ML-r2SCAN meta-GGA predicts that SrAg2P4O12 (space group P4/nbm, #125) has a K0 of 73 GPa.
ML-r2SCAN meta-GGA predicts that Sc2Ti9Al4ZnAg (space group Pm-3m, #221) has an ωp of 2.0 eV.